TiVO5H [No. 2]
functional: ML-r2SCAN+U
m_e*: 3.0 m0